Estimates for ideal, clean interfaces

Pt(111) on K-ended KMgF3(001) (cubic perovskite structure)
functional: surrogate r2SCAN+rVV10
remark: this method failed a lab check: a work of adhesion's change between two substrates
work of separation: 0.38 J/m²